Machine-learning estimates, not calculations

[ML-r²SCAN+rVV10] film of Ti2InN(0001) on zirconium diboride (0001): work of separation = 7.95 J/m²